This document contains no calculations or measurements, only machine-learned estimates of what each named method would give. Some random noise has been added.

For reference, the surrogate r2SCAN interfacial dopant segregation energy for O at an interstitial site placed at the amorphous Al2O3-on-Si(001) interface (remark: an idealized interface; a learned potential made the glass) is -0.2 eV.
The predicted best-site segregation energy for S on the Ge sublattice sitting between the Pt (fcc) film and the Ge(001) surface (remark: an idealized interface), using surrogate r2SCAN, is -2.0 eV.
Checked the surrogate r2SCAN segregation energy for the PdGe (MnP type)/Ge(001) heterointerface hosting a substitutional N atom (remark: an idealized interface) and got -1.68 eV.
For a system consisting of Al at a site normally held by Si at the plane of contact between ScPt3 and Si(001) (remark: an idealized interface), the surrogate r2SCAN best-site segregation energy is -1.5 eV.
With the surrogate r2SCAN functional, the segregation energy (final minus initial energy as the dopant leaves the semiconductor interior for the best interface site) for the WSi2/SiGe(110) heterointerface hosting a single Cr interstitial (remark: an idealized interface) works out to -1.8 eV.
The surrogate r2SCAN result for the segregation energy (best interface site versus semiconductor bulk, negative values favour pile-up) of the Bi_Si substitutional defect sitting between the amorphous ScTaO4 film and the SiGe(001) surface (remark: an idealized interface; a learned potential made the glass) is -1.59 eV.
Going by surrogate r2SCAN, the segregation energy for an interface between Sc5Sn3 and Si(001) containing the Co interstitial (remark: an idealized interface) should be about -1.5 eV.
Applied to an extra Hf atom between lattice sites at the Ti3Pt5/Si(110) interface (remark: an idealized interface), surrogate r2SCAN gives the segregation energy per dopant atom as -3.5 eV.
The entry for the Au/Ge(111) heterointerface hosting one Ag atom in an interstitial position (remark: an idealized interface) records the surrogate r2SCAN segregation energy (final minus initial energy as the dopant leaves the semiconductor interior for the best interface site) as -1.8 eV.
